Estimates, from a fitted model

For each compound: ML-estimated energy of formation [eV per atom]; ML-estimated characteristic Debye temperature [K]; ML-estimated elastic modulus [GPa]; ML-estimated shear modulus [GPa]; ML-estimated bulk modulus K [GPa]
V7Pb = -0.04 365 164 62 156
AuS (gold monosulfide) = -0.04 143 36.1 14.0 34.7
P-1 ZnSb3 = -0.07 212 66 25.5 43.9
ZnSr3K2Cl10 = -2.47 219 29.1 11.4 24.4
Zr0.1296Si0.6804Se2 = -0.61 171 22.8 9.0 16.1
PH4F = -0.60 260 12.6 5.1 7.6
Si0.8Sn0.2B3 = -0.06 887 285 123 144
Gd2Br3O = -2.63 184 45.5 17.7 35.7